Surrogate-model predictions

Q: What does ML-predicted HSE06 give for a complex of Fe substituting for Al and the S-on-O substitution at nearest-neighbour separation in alpha-Al2O3 (remark: shallow levels aren't counted)?
A: The transition level above valence band (+3/+2) is 0.82 eV.

Task: estimate the estimated HSE06 result for a nearest-neighbor pair of tungsten at a molybdenum site and silicon in place of one molybdenum atom in bulk 2H-MoS2 (remark: shallow levels aren't counted).
Answer: ε(-1/-2) referenced to the valence band edge 0.85 eV

Q: What does estimated HSE06 give for a nearest-neighbor pair of an extra, interstitial Cu atom and an Ag_Hf substitution in m-HfO2 (remark: shallow levels aren't counted)?
A: The transition level above valence band (+2/+1) is 0.62 eV.

Task: estimate the ML-predicted HSE06 result for O on As's site next to interstitial Li in zinc-blende GaAs (remark: shallow levels aren't counted).
Answer: transition level above valence band (+2/0) 0.46 eV

Task: estimate the ML-predicted HSE06 result for the Sb-on-Si substitution adjacent to Zr on the Si sublattice in α-quartz SiO2 (remark: shallow levels aren't counted).
Answer: (+1/-1) level measured from the valence band maximum 4.53 eV

Task: estimate the ML-HSE06 result for C on Zr's site next to Cd on Hf's site in Hf0.5Zr0.5O2 in hafnia's polar orthorhombic form, with Hf and Zr in alternate (001) planes (remark: shallow levels aren't counted).
Answer: transition level above valence band (+2/+1) 0.83 eV

Task: estimate the estimated HSE06 result for a complex of a C atom at an interstitial site and interstitial K in β-Si3N4 (remark: shallow levels aren't counted).
Answer: ε(+1/0) referenced to the valence band edge 2.75 eV

Q: What does ML-estimated HSE06 give for Cd on In's site next to Ga on P's site in zinc-blende InP (remark: shallow levels aren't counted)?
A: The transition level above valence band (+3/+1) is 0.41 eV.